| formula | symmetry | case | functional | ionization energy [eV] |
|---|---|---|---|---|
| ordered Na0.5Li1.5O (10-10) | P63/mmc | from the bulk band edges | ML-HSE06 | 4.21 |
| C16H14O4S2 (-1 1 1) | P-1 | from the bulk band edges | ML-HSE06 | 5.95 |